# Neural-network predictions for materials that may not exist

Calculations on the β-Al0.5In0.25Ga1.25O3/β-Al1.5In0.25Ga0.25O3 heterojunction, pseudomorphic on β-In0.25Ga1.75O3(010) with an ML model of a dielectric-dependent hybrid + spin-orbit coupling (remark: this method failed a lab check) yield a valence band offset (β-Al0.5In0.25Ga1.25O3 relative to β-Al1.5In0.25Ga0.25O3) of 0.29 eV.

With an ML model of a dielectric-dependent hybrid + spin-orbit coupling, we obtain for the BaxSr1−xZrO3 (x = 0.5)/LaxY1−xLuO3 (x = 0.5) heterojunction, pseudomorphic on KTa0.5Nb0.5O3(001) (remark: this method failed a lab check) a valence band offset (Ba0.5Sr0.5ZrO3 relative to La0.5Y0.5LuO3) of -0.98 eV.

With an ML model of a dielectric-dependent hybrid + spin-orbit coupling, we obtain for the KxAg1−xNbO3 (x = 0.5)/LaScO3 heterojunction, pseudomorphic on SrSnO3(001) (remark: this method failed a lab check) a valence band offset (K0.5Ag0.5NbO3 relative to LaScO3) of 0.44 eV.

Calculations on the CaSnxGe1−xO3 (x = 0.5)/Ba0.5Pb0.5Hf0.25Ti0.75O3 heterojunction, pseudomorphic on SrTiO3(001) with an ML model of a dielectric-dependent hybrid + spin-orbit coupling (remark: this method failed a lab check) yield a valence band offset (CaSn0.5Ge0.5O3 relative to Ba0.5Pb0.5Hf0.25Ti0.75O3) of -1.52 eV.

With an ML model of a dielectric-dependent hybrid + spin-orbit coupling, we obtain for the BaZrO3/KTaxNb1−xO3 (x = 0.5) heterojunction, pseudomorphic on CaTiO3(001) (remark: this method failed a lab check) a valence band offset (BaZrO3 relative to KTa0.5Nb0.5O3) of 0.07 eV.

With an ML model of a dielectric-dependent hybrid + spin-orbit coupling, we obtain for the β-Al0.25In0.25Ga1.5O3/β-(InxGa1−x)2O3 (x = 0.25) heterojunction, pseudomorphic on β-Al1.5In0.5O3(001) (remark: this method failed a lab check) a valence band offset (β-Al0.25In0.25Ga1.5O3 relative to β-In0.5Ga1.5O3) of -0.11 eV.

With an ML model of a dielectric-dependent hybrid + spin-orbit coupling, we obtain for the NaNbO3/YScxIn1−xO3 (x = 0.25) heterojunction, pseudomorphic on AgSbO3(001) (remark: this method failed a lab check) a valence band offset (NaNbO3 relative to YSc0.25In0.75O3) of -0.17 eV.

Calculations on the SrxCa1−xTiO3 (x = 0.5)/CaSnO3 heterojunction, pseudomorphic on SrTiO3(001) with an ML model of a dielectric-dependent hybrid + spin-orbit coupling (remark: this method failed a lab check) yield a valence band offset (Sr0.5Ca0.5TiO3 relative to CaSnO3) of 1.03 eV.

With an ML model of a dielectric-dependent hybrid + spin-orbit coupling, we obtain for the AgNbO3/SrZrO3 heterojunction, pseudomorphic on SrZr0.5Hf0.5O3(001) (remark: this method failed a lab check) a valence band offset (AgNbO3 relative to SrZrO3) of 1.25 eV.

With an ML model of a dielectric-dependent hybrid + spin-orbit coupling, we obtain for the SrSnO3/SrxCa1−xHfO3 (x = 0.5) heterojunction, pseudomorphic on YAl0.25Lu0.75O3(001) (remark: this method failed a lab check) a valence band offset (SrSnO3 relative to Sr0.5Ca0.5HfO3) of -0.27 eV.

With an ML model of a dielectric-dependent hybrid + spin-orbit coupling, we obtain for YScO3/PbZr0.25Ge0.75O3 on AgNbO3(001) (remark: this method failed a lab check) a valence band offset (YScO3 relative to PbZr0.25Ge0.75O3) of -0.79 eV.

Calculations on the BiScO3/LaLuO3 heterojunction, pseudomorphic on LaScO3(001) with an ML model of a dielectric-dependent hybrid + spin-orbit coupling (remark: this method failed a lab check) yield a valence band offset (BiScO3 relative to LaLuO3) of 0.32 eV.